Formula & Space group & Theory & Formation energy [eV per atom] \\
\hline
La8PtAl3 & P63mc, No. 186 & ML-DFT-r2SCAN & -0.46 \\
Ba4IrAu & C2/c, No. 15 & ML-r2SCAN+rVV10 & -0.36 \\
RbNaZrTe3 & P21/m, No. 11 & ML-r2SCAN+rVV10 & -1.17 \\
Be6RhSe5 & C2/m, No. 12 & ML-DFT-r2SCAN & -0.58 \\
Sc8Ni2B & C2/m, No. 12 & ML-DFT-r2SCAN & -0.21 \\
LaSnSe3 & R-3 & ML-HSE06+D3 & -1.21 \\
ClAl2PSe2 & I-4m2, No. 119 & ML-DFT-HSE06 & -0.90 \\
Pr6Ti2Al2Zn9 & Cmme, No. 67 & ML-DFT-r2SCAN & -0.34 \\